A fitted model's guesses for known or invented materials (not first-principles results).

SnBa4S5 (I4) was studied in ML-r2SCAN+rVV10, where its shear elastic modulus equals 22.0 GPa.